- ScMgCF (space group P63mc): ML-r2SCAN hole eff. mass 1.9 m_e